Neural-network predictions for materials that may not exist (not calculations):

We ran ML-r2SCAN+rVV10 on Fr4TeF2 [Cmmm] and found that its estimated band gap is 1.40 eV.
We ran ML-DFT-r2SCAN on Fe7P3 [C2/m] and found that its energy of formation is -0.23 eV/atom.
We ran ML-DFT-r2SCAN on Sr3Ca12Mg4Ti6Ag15 [P4] and found that its plasma frequency is 2.01 eV.
When Mo2B(101) covered by Ir(001) is calculated with ML-r2SCAN+rVV10 (remark: this method failed a lab check), the work of separation is 5.75 J/m².
We ran ML-r2SCAN+rVV10 on Sc4Sb3S [R-3m] and found that its plasma frequency is 2.99 eV.
We ran ML-DFT-r2SCAN on Bi2PuGeS6 [R3] and found that its bulk modulus is 39.3 GPa.
When LiBa4LaIr2O12 [R-3m] is calculated with ML-DFT-r2SCAN, the electronic permittivity is 6.09.
We ran ML-r2SCAN+rVV10 on the (051) MgZn2S3 surface [Imm2] and found that its surface energy is 0.73 J/m2.
We ran ML-DFT-HSE06 on the (010) OsCrF5 surface [C2/c] (from the bulk band edges) and found that its ionization energy is 6.36 eV.
When non-crystalline Mo79Y14Co7 (at.%) is calculated with ML-DFT-r2SCAN (remark: a learned potential made the glass), the density is 8.76 g/cm³.
When C9H21ClF3N3Si [R3c] is calculated with ML-r2SCAN+rVV10, the hole mass is 14.4 m_e.
When PtGa2 deposited on 4H-SiC(000-1) is calculated with ML-DFT-r2SCAN, the interface energy is 1.59 J/m².
We ran an ML model of the study of a defect (r2SCAN, against HSE06's band edges, with one trapped carrier's self-interaction removed) on a sodium vacancy defect in NaAlHfO4 [Pnma] (remark: further charges may be stable) and found that its defect's formation energy in mid-gap, under the growth that favours it is -0.05 eV.
We ran ML-r2SCAN+U on Ac4InAl3Te12 [R-3c] and found that its energy of formation is -1.22 eV/atom.
When CsSc18C9 [P-31m] is calculated with ML-DFT-r2SCAN, the phonon-limited resistivity at 300 K is 57 μΩ cm.
We ran ML-r2SCAN+rVV10 with HSE06 band edges on monolayer SnSe/HfTe2 (remark: this method failed a lab check) and found that its electron barrier is 1.44 eV.
We ran ML-DFT-PBEsol on Cu2Al [P63/mmc] and found that its phonon-limited resistivity at 300 K is 5.2 μΩ cm.
When the (110) surface of NaFe4Ge2 [P42/mnm] is calculated with ML-DFT-r2SCAN, the work function is 3.45 eV.
We ran ML-DFT-r2SCAN on RbSmTe2 [R-3m] (temperature: 300) and found that its mean lattice thermal conductivity with one isotope of each element at 300 K by the Boltzmann equation in r2SCAN is 2.34 W/(m K).
When the tetragonal Fe2B(101)/orthorhombic BaBr2(001) interface is calculated with ML-r2SCAN+rVV10 with HSE06 band edges (remark: this method failed a lab check), the electron barrier is 1.79 eV.
When the crystalline NiMo–amorphous HfO2 interface is calculated with ML-DFT-r2SCAN (remark: a learned potential made the glass), the unrelaxed work of separation is 2.65 J/m².
We ran ML-DFT-r2SCAN on the Ta3Rh–amorphous Al2O3 interface (remark: a learned potential made the glass; this method failed a lab check) and found that its effective work function is 3.95 eV.
When the (101) SrMg30CoO32 surface [P4/mmm] is calculated with ML-DFT-r2SCAN, the surface energy is 1.27 J/m2.
When Tl4ReH2O17 [P-1] is calculated with ML-DFT-r2SCAN, the hole mass is 9.8 m_e.